# Machine-learning estimates for known or invented materials

ML-r²SCAN gives a ScMn3Si(10-1) slab (space group Pm, #6) a WF of 3.6 eV.